ML-r²SCAN gives orthorhombic AlAgNd (space group Imm2) (remark: 4f levels left out) a predicted electronic band gap of 0.00 eV.
ML-r2SCAN+rVV10 gives SrSb3S3Br5 (space group P1) a hole mass of 1.72 m₀.